# Machine-learning estimates for possibly hypothetical materials (not first-principles results)

With ML-DFT (r2SCAN), we obtain for Ta2Zr3Ag2 (C2/m) a resistivity times mean free path along worst axis of 21.5 ×10⁻¹⁶ Ω m².

With ML-DFT (r2SCAN), we obtain for tetragonal LaRhGa6 (P4/mmm) a resistivity times mean free path along worst axis of 22.7 ×10⁻¹⁶ Ω m².